Properties predicted by machine learning for materials that may not exist (not calculations):

At the ML-DFT (r2SCAN) level, AuPt on amorphous Al2O3 with 4.5 O/nm² between them (remark: a learned potential made the glass; this method failed a lab check) shows an effective work function of 6.38 eV.